Crystal & Symmetry & System & Theory & Result \\
\hline
PdGe2P8 & P4mm & - & ML-r²SCAN & absorption of a small sphere in water (700 to 1350 nm) 5.12 μm²/μm³ \\
Ca2CrSbO6 & P21/m & - & ML-r2SCAN+U & density 5.03 g/cm³ \\
PaP2S7 & Fddd & temp. 300 K & ML-r2SCAN+rVV10 & lattice thermal conductivity 1.63 W/(m K) \\
Pd2Co2Al7 & C2/m & - & ML-r²SCAN & resistivity times mean free path along best axis 15.7 ×10⁻¹⁶ Ω m² \\